Estimated by a model fitted to DFT

4H-SiC, interstitial Cl in the first coordination shell of substitutional Ru on the C site by ML-estimated HSE06 (remark: shallow levels aren't counted) → transition level above valence band (+1/0) 2.27 eV
β-Ga2O3, Hf on Ga's site next to interstitial Cr by ML-HSE06 (remark: shallow levels aren't counted) → ε(+3/+2) referenced to the valence band edge 2.36 eV
wurtzite AlN, nearest-neighbor pair of P substituting for Al and a Ge_Al substitution by ML-HSE06 (remark: shallow levels aren't counted) → location of ε(-1/-3) above the valence band edge 5.31 eV
monoclinic ZrO2, extra Fe atom between lattice sites as a nearest neighbour of In occupying one Zr site by estimated HSE06 (remark: shallow levels aren't counted) → transition level above valence band (+1/0) 2.52 eV
α-quartz SiO2, nearest-neighbor pair of gallium at a silicon site and arsenic substituting for oxygen by ML-estimated HSE06 (remark: shallow levels aren't counted) → -1/-2 level relative to the VBM 5.5 eV
monoclinic HfO2 (P21/c), As atom occupying an O site next to a Cu_i interstitial by ML-estimated HSE06 (remark: shallow levels aren't counted) → thermodynamic +3/+1 level above the valence band 1.89 eV
Hf0.5Zr0.5O2 in hafnia's polar orthorhombic form, with Hf and Zr in alternate (001) planes, germanium replacing a zirconium atom paired with a copper atom at an interstitial site by surrogate HSE06 (remark: shallow levels aren't counted) → +3/+2 level relative to the VBM 0.56 eV